- monoclinic Pb₈O₁₃P₂ (C2/m, No. 12): ML-r2SCAN+rVV10 effective mass of electrons 0.62 m₀
- tetragonal ZrPdSrSe₃ (I4mm, No. 107): ML-DFT-HSE06 estimated electronic band gap 0.04 eV
- monoclinic Ni₃CrP₄O₁₆ (Pm, No. 6): ML-DFT-HSE06 estimated electronic band gap 0.81 eV
- Si (001) with a Ni₅Ga₃ overlayer, with O segregation: ML-DFT-r2SCAN interfacial energy γ -0.37 J m-2
- orthorhombic AgFeCa (Imma, No. 74): ML-DFT-r2SCAN intraband plasma frequency 3.45 eV
- bcc Co, interstitial Co diffusion, path: the easiest: ML-r2SCAN on a learned potential's paths migration barrier E_m 0.19 eV
- SrBaMgAs2 (Cmc21), Ba and Sr on each other's sites, charge: 0: ML-r2SCAN+rVV10 close anti-site pair energy 0.44 eV
- tetragonal Ir₃OsTa₂ (I4₁md, No. 109), V_{Os}⁰, osmium chemical potential at its upper limit: ML-DFT-r2SCAN defect formation energy 2.02 eV